Every entry in this file is a machine-learned estimate of what the listed functional would return, not a calculated or measured result. Some random noise has been added.

The surrogate r²SCAN+rVV10 value of the impurity-modified work of separation for the Ag (001)/Ta-terminated Ta2AlC (0001) (211 MAX type) junction incorporating N at a dose of 9.2e14 cm^-2 (remark: this method has passed no lab check, and failed one on pairs that react) is 1.3 J/m^2.
In this work, the separation energy per unit area (after relaxation, impurity kept on the side that minimizes the energy) for a layer of Ta (110) on a substrate of Ti5Si3 (10-10) (Mn5Si3 type) with 9.2 N atoms per square nanometre sandwiched between them (remark: not checked against measurements) at the surrogate DFT (r2SCAN) level is 3.2 J/m^2.
The surrogate r²SCAN+rVV10 work of separation (relaxed, with the impurity staying on whichever surface gives the lower energy) for the Mg (0001)/MgO (001) (rock salt type) boundary decorated with 1.0e15 atoms/cm² of Al (remark: this method failed a lab check: a work of adhesion's change between two substrates) is 0.62 J/m^2.
What does surrogate r²SCAN+rVV10 give for the film-substrate work of separation (including relaxation, with the impurity remaining on the surface where it is more stable) of W (110) bonded to PtSi (111) (MnP type) with H at 11.3 atoms per nm² in between (remark: this method has passed no lab check, and failed one on pairs that react)? about 2.3 J/m^2.
Note on an overlayer of Rh (111) on IrO2 (101) (rutile type) with 1.0e15 Cl atoms per square centimetre at the buried interface (remark: not checked against measurements): relaxed separation work (lower of the values for leaving the impurity on the film or on the substrate) with surrogate DFT (r2SCAN) is 0.39 J/m^2.
The relaxed separation work obtained with surrogate DFT (r2SCAN) for Pb (111) in contact with MgO (110) (rock salt type) across an interface containing 5.4 atoms of B per square nanometre (remark: not checked against measurements) is 0.7 J/m^2.
For reference, the surrogate DFT (r2SCAN) impurity-modified work of separation for Ta (110) deposited over C at 7.5 atoms per nm² on Ta2O5 (100) (B-type pentoxide type) (remark: not checked against measurements) is 0.9 J/m^2.
We consider Cu (111) in contact with NiGe (111) (MnP type) across an interface containing B at a coverage of 2/3 ML (remark: not checked against measurements), for which the surrogate DFT (r2SCAN) relaxed film-substrate work of separation is 1.69 J/m^2.
In the case of AlF3 (11-20) (rhombohedral trifluoride type) coated with Ni (111), with 2.9 O atoms per square nanometre at the boundary (remark: not checked against measurements), the work of separation from surrogate DFT (r2SCAN) is 0.6 J/m^2.
For a system consisting of an interface holding 4.2e14 atoms/cm² of S between Au (111) and Ta-terminated Ta2N (10-11) (ε-Fe2N type) (remark: this method has passed no lab check, and failed one on pairs that react), the surrogate r²SCAN+rVV10 relaxed separation energy per unit area is about 1.6 J/m^2.
The surrogate r²SCAN+rVV10 number for the relaxed work of separation of Ag (111) on TiSi2 (001) (C49 structure) with C at a coverage of 2/3 ML between them (remark: this method has passed no lab check, and failed one on pairs that react) is 1.3 J/m^2.
The surrogate r²SCAN+rVV10 film-substrate work of separation (including relaxation, with the impurity remaining on the surface where it is more stable) for a film of Ba (110) on Y-terminated YB2 (11-21) (aluminium diboride type) with a sheet density of 5.8e14 Cr atoms per cm² at the interface (remark: this method has passed no lab check, and failed one on pairs that react) is 1.4 J/m^2.
Turning to Pt (001) deposited over 3.1 atoms/nm² of Ti on ZrO2 (001) (tetragonal zirconia structure) (remark: this method failed a lab check: a work of adhesion's change between two substrates), the surrogate r²SCAN+rVV10 work of separation (relaxed separated slabs minus the joined interface, per unit area, with the impurity on its preferred side) amounts to 1.9 J/m^2.
Property: separation energy per unit area (after relaxation, impurity kept on the side that minimizes the energy); system: Sc (0001) on In2O3 (110) (bixbyite structure) with 1.13 ML of B between them (remark: this method failed a lab check: a work of adhesion's change between two substrates); surrogate r²SCAN+rVV10 value: 4.6 J/m^2.
System: a film of Bi (0001) on ZrO2 (001) (baddeleyite structure) with 1.2e15 atoms/cm² of Cl at the interface (remark: this method failed a lab check: a work of adhesion's change between two substrates); functional: surrogate r²SCAN+rVV10; interfacial work of separation: about 0.4 J/m^2.
Result for Au (001) bonded to TiSi (110) (FeB type) with 3.6e14 H atoms per square centimetre in between (remark: not checked against measurements), surrogate DFT (r2SCAN) level, relaxed work of separation (cost per unit area of detaching the film, with the impurity on the more favourable face): 1.91 J/m^2.
